At the ML-DFT (r2SCAN) level, tetragonal Cr₂CuFe₂GeSe₈ (No. 107) shows a ZPVE of 30.6 meV atom⁻¹.
At the ML-DFT (r2SCAN) level, orthorhombic GeTc₃Zr₃ (No. 20) shows a ZPVE of 30.8 meV atom⁻¹.
At the ML-DFT (r2SCAN) level, monoclinic GeSe₃V (No. 11) shows a ZPVE of 29.2 meV atom⁻¹.
At the ML-DFT (r2SCAN) level, triclinic CaCuInTe₃ (No. 1) shows a ZPVE of 20.3 meV atom⁻¹.